Estimates, from a fitted model

For each compound: ML-estimated band gap [electron volts]; ML-estimated formation energy [eV/atom]; ML-estimated modulus of rigidity [gigapascals]; ML-estimated thermal conductivity [W/mK]; ML-estimated Debye characteristic temperature [K]
ZrNF: 3.14 -2.80 84 6.5 513
PdCd3(OCl2)2: 2.26 -1.18 16.0 1.42 202
CoRh2Se3.2Te0.8: 0.37 -0.43 36.8 1.60 247
DyPS2O8: 6.44 -2.28 24.7 2.09 340
Tl2Cu2GeSe4: 1.30 -0.33 16.2 0.57 177
Ba2SbPS5 [P2_1]: 2.50 -1.34 15.7 0.74 216
Cs2Se [Fm-3m]: 3.14 -1.31 5.5 0.83 110
Cs2P2WSe7S: 1.55 -0.67 8.3 0.75 137